Surrogate-model predictions

4H-SiC, N substituting Si and migrating via a Si vacancy in charge state 0
functional: surrogate HSE06
long-range migration barrier: 7.13 eV

zinc-blende GaP, Ca in interstitial configuration in the +2 charge state
functional: ML-estimated r2SCAN
long-range migration barrier: 1.46 eV

baddeleyite (ZrO2), complex of one Zr atom in an interstitial position and the N interstitial at nearest-neighbour separation
functional: surrogate HSE06
stabilization energy of the pair in N_i(-2) + Zr_i(+2) → N_i–Zr_i(0): 1.82 eV

m-HfO2, In at a Hf site paired with a Be atom at an interstitial site
functional: ML-estimated HSE06
remark: shallow levels aren't counted
+1/-1 charge-state transition energy above the VBM: 4.62 eV

La2O3, -1 state of interstitial Br atoms, hexagonal
functional: estimated r2SCAN
diffusion barrier: 0.92 eV

SnO2 (P42/mnm), N migration by the interstitial mechanism, rutile, charge -3
functional: ML-r2SCAN
energy barrier for diffusion (excluding formation): 1.39 eV

wurtzite AlN, nearest-neighbor pair of a H_i interstitial and indium replacing an aluminum atom
functional: ML-estimated HSE06
remark: shallow levels aren't counted
transition level below conduction band (+1/-1): 2.38 eV

InGaAs2, Re interstitial in charge state +2, ordered zinc-blende
functional: ML-estimated HSE06
migration barrier: 1.03 eV

2H-MoS2, Ca occupying one Mo site with the Co interstitial as its nearest neighbour
functional: surrogate HSE06
defect-pair binding energy for Ca_Mo(-1) + Co_i(+1) → Ca_Mo–Co_i(0): 0.88 eV

rutile GeO2 (P42/mnm), Sr on Ge's site next to a vacancy of O
functional: surrogate HSE06
remark: shallow levels aren't counted
ε(+1/0) above the valence band maximum: 0.74 eV

SiO2 (P3221), F migration by the vacancy mechanism, α-quartz, on O's site, paired with a vacancy of O, charge +3
functional: estimated r2SCAN
rate-limiting migration barrier: 3.16 eV

MgO (Fm-3m), Sc_Mg substitutional defect and a single Be atom replacing Mg side by side
functional: estimated HSE06
binding energy (attraction positive) for Be_Mg(0) + Sc_Mg(0) → Be_Mg–Sc_Mg(0): 0.66 eV